Surrogate-model predictions

Compound & Theory & Remark & Work of separation W$_{sep}$ [J/m²] \\
\hline
hexagonal Pd$_{2}$Ge (11$\bar{2}$1) covered by fcc Cu (100) & ML-estimated r2SCAN+rVV10 & - & 2.97 \\
rhombohedral HgIn (10$\bar{1}$4) covered by WC-type MoP (10$\bar{1}$1) & ML-estimated r2SCAN+rVV10 & - & 2.18 \\
Cmcm BaPd(010) on P21/m In6S7(001) & ML-estimated r2SCAN+rVV10 & this method failed a lab check: work of separation & 1.13 \\
tetragonal Mo$_{3}$B$_{2}$ (201) covered by α-Th (110) & ML-estimated r2SCAN+rVV10 & - & 3.32 \\
α-Th (111) covered by tetragonal WSi$_{2}$ (110) & ML-estimated r2SCAN+rVV10 & - & 3.31 \\
Ce (001) deposited on LaScO$_{3}$ (001) & ML-estimated r2SCAN+rVV10 & this method failed a lab check: a work of adhesion's change between two substrates & 1.71 \\
SiO$_{2}$ (001) (P4$_{1}$2$_{1}$2) covered by rock-salt KF (100) & ML-estimated r2SCAN+rVV10 & - & 0.74 \\
rhombohedral CdCN$_{2}$ (01$\bar{1}$2) covered by cubic MgSe (100) & ML-estimated r2SCAN+rVV10 & - & 0.47 \\
Fm-3m ThN(100) on Pa-3 RuTe2(110) & ML-estimated r2SCAN+rVV10 & this method failed a lab check: work of separation & 1.87 \\
B20 PdGa (100) covered by cubic LaZn (100) & ML-estimated r2SCAN+rVV10 & - & 2.5 \\
I41/amd Mo2N(101) on Fm-3m ThGe(100) & ML-estimated r2SCAN+rVV10 & - & 3.7 \\
P63/mmc CuS(0001) on P63/mcm Hf5Si3(0001) & ML-estimated r2SCAN+rVV10 & - & 4.19 \\
rhombohedral CaPdF$_{6}$ (01$\bar{1}$2) covered by orthorhombic BaAg$_{2}$ (011) & ML-estimated r2SCAN+rVV10 & this method failed a lab check: work of separation & 3.64 \\
hexagonal MoTe$_{2}$ (0001) covered by antifluorite Be$_{2}$C (111) & ML-estimated r2SCAN+rVV10 & - & 0.37 \\
fcc Au (111) covered by CsCl-type LiTl (110) & ML-estimated r2SCAN+rVV10 & - & 1.9 \\
cubic CdSe (110) covered by marcasite-type NiSb$_{2}$ (101) & ML-estimated r2SCAN+rVV10 & this method failed a lab check: work of separation & 0.67 \\
orthorhombic V$_{2}$C (111) covered by hcp Os (0001) & ML-estimated r2SCAN+rVV10 & - & 5.22 \\
chalcopyrite MgGeP$_{2}$ (101) covered by orthorhombic SrSn (010) & ML-estimated r2SCAN+rVV10 & this method failed a lab check: work of separation & 1.22 \\
cubic LuS (100) covered by fcc Rh (110) & ML-estimated r2SCAN+rVV10 & - & 3.56 \\
rhombohedral PdCoO$_{2}$ (0001) covered by tetragonal Mo$_{5}$Si$_{3}$ (110) & ML-estimated r2SCAN+rVV10 & - & 5.43 \\
L21 Co$_{2}$MnGe (111) covered by hexagonal Pt$_{2}$B (0001) & ML-estimated r2SCAN+rVV10 & - & 4.16 \\
cubic Li$_{2}$Te (110) covered by orthorhombic ScGe$_{2}$ (010) & ML-estimated r2SCAN+rVV10 & this method failed a lab check: work of separation & 0.64 \\
hexagonal AlN (11$\bar{2}$0) covered by cubic BeSe (110) & ML-estimated r2SCAN+rVV10 & - & 0.84 \\
hexagonal Pd$_{2}$Si (10$\bar{1}$0) covered by cubic TiN (100) & ML-estimated r2SCAN+rVV10 & - & 1.95 \\